Surrogate-model predictions

{"compound": "cubic Pd(100) on top of tetragonal FePt(101)", "method": "ML-predicted r2SCAN+rVV10", "work of separation [J/m²]": 3.8}
{"compound": "hexagonal YbSi2(11-20) on top of orthorhombic Ru5Si3(010)", "method": "ML-predicted r2SCAN+rVV10", "work of separation [J/m²]": 3.6}
{"compound": "I41md NbAs(001) on Pm-3n V3Ge(100)", "method": "ML-predicted r2SCAN+rVV10", "work of separation [J/m²]": 5.3}
{"compound": "Y(0001) on a TiAl-ended antiperovskite-type Ti3AlN(001) substrate", "method": "ML-predicted r2SCAN+rVV10", "remark": "this method has passed no lab check, and failed one on pairs that react", "work of separation [J/m²]": 2.5}
{"compound": "cubic NaF(100) on top of cubic Rb2TeCl6(100)", "method": "ML-predicted r2SCAN+rVV10", "work of separation [J/m²]": 0.2}
{"compound": "trigonal V6C5(0001) on top of rhombohedral Bi4Se3(0001)", "method": "ML-predicted r2SCAN+rVV10", "work of separation [J/m²]": 1.6}
{"compound": "cubic PaIr3(110) on top of tetragonal Sn(100)", "method": "ML-predicted r2SCAN+rVV10", "work of separation [J/m²]": 3.6}
{"compound": "tetragonal PdHg(101) on top of monoclinic Sc2Si2O7(010)", "method": "ML-predicted r2SCAN+rVV10", "remark": "this method failed a lab check: work of separation", "work of separation [J/m²]": 0.7}
{"compound": "cubic Pd(111) on top of cubic Ge(100)", "method": "ML-predicted r2SCAN+rVV10", "remark": "this method failed a lab check: work of separation", "work of separation [J/m²]": 3.2}
{"compound": "Ru(0001) on a rock salt-type BaO(110) substrate", "method": "ML-predicted r2SCAN+rVV10", "remark": "this method failed a lab check: a work of adhesion's change between two substrates", "work of separation [J/m²]": 1.2}
{"compound": "hexagonal Ru(0001) on top of rhombohedral KBiS2(11-20)", "method": "ML-predicted r2SCAN+rVV10", "remark": "this method failed a lab check: work of separation", "work of separation [J/m²]": 1.9}
{"compound": "cubic Li(111) on top of cubic CoSi2(111)", "method": "ML-predicted r2SCAN+rVV10", "work of separation [J/m²]": 2.4}
{"compound": "hexagonal BN(0001) on top of cubic ZnTe(110)", "method": "ML-predicted r2SCAN+rVV10", "work of separation [J/m²]": 0.2}
{"compound": "orthorhombic SrTa2O6(100) on top of cubic Li3Sb(110)", "method": "ML-predicted r2SCAN+rVV10", "work of separation [J/m²]": 0.9}
{"compound": "TiN(001) on an orthorhombic perovskite-type CaSnO3(001) substrate", "method": "ML-predicted r2SCAN+rVV10", "remark": "this method failed a lab check: a work of adhesion's change between two substrates", "work of separation [J/m²]": 2}
{"compound": "cubic SrPd2(100) on top of tetragonal Sr2Nb5O9(001)", "method": "ML-predicted r2SCAN+rVV10", "work of separation [J/m²]": 1.5}
{"compound": "cubic LiBr(100) on top of orthorhombic InPO4(011)", "method": "ML-predicted r2SCAN+rVV10", "work of separation [J/m²]": 0.8}
{"compound": "cubic ErMg(100) on top of tetragonal CaGeN2(100)", "method": "ML-predicted r2SCAN+rVV10", "remark": "this method failed a lab check: work of separation", "work of separation [J/m²]": 3.1}
{"compound": "hexagonal ZrB2(11-20) on top of hexagonal C(0001)", "method": "ML-predicted r2SCAN+rVV10", "work of separation [J/m²]": 0.8}
{"compound": "cubic TiC(100) on top of HfO2(100) (Pca2_1)", "method": "ML-predicted r2SCAN+rVV10", "remark": "this method failed a lab check: work of separation", "work of separation [J/m²]": 2}
{"compound": "cubic Al(110) on top of trigonal Mg3Sb2(01-11)", "method": "ML-predicted r2SCAN+rVV10", "remark": "this method failed a lab check: work of separation", "work of separation [J/m²]": 0.7}
{"compound": "cubic AuZn(100) on top of rhombohedral CdCN2(11-20)", "method": "ML-predicted r2SCAN+rVV10", "remark": "this method failed a lab check: work of separation", "work of separation [J/m²]": 1.3}
{"compound": "C2/m Sr2Ru3O10(10-1) on Cmcm LaRh(010)", "method": "ML-predicted r2SCAN+rVV10", "work of separation [J/m²]": 4.1}
{"compound": "Ni(001) on a FeB-type ZrSi(111) substrate", "method": "ML-predicted r2SCAN+rVV10", "remark": "this method has passed no lab check, and failed one on pairs that react", "work of separation [J/m²]": 4.1}
{"compound": "hexagonal MgB2(0001) on top of cubic Ac(111)", "method": "ML-predicted r2SCAN+rVV10", "work of separation [J/m²]": 3.7}
{"compound": "tetragonal In(001) on top of cubic YbHg(100)", "method": "ML-predicted r2SCAN+rVV10", "work of separation [J/m²]": 1.9}
{"compound": "tetragonal Pd4Se(100) on top of tetragonal Cr5B3(001)", "method": "ML-predicted r2SCAN+rVV10", "work of separation [J/m²]": 4.9}
{"compound": "Fm-3m Cu(111) on Fm-3m CaTe(100)", "method": "ML-predicted r2SCAN+rVV10", "remark": "this method failed a lab check: work of separation", "work of separation [J/m²]": 1}
{"compound": "orthorhombic Rh2S3(010) on top of cubic BN(110)", "method": "ML-predicted r2SCAN+rVV10", "work of separation [J/m²]": 0.7}
{"compound": "hexagonal YSi2(11-20) on top of hexagonal Sc5Ge3(0001)", "method": "ML-predicted r2SCAN+rVV10", "work of separation [J/m²]": 2.3}
{"compound": "hexagonal Ti2GaC(0001) on top of cubic LaPt2(111)", "method": "ML-predicted r2SCAN+rVV10", "work of separation [J/m²]": 3.4}
{"compound": "trigonal SnS2(0001) on top of tetragonal SnO(001)", "method": "ML-predicted r2SCAN+rVV10", "work of separation [J/m²]": 0.2}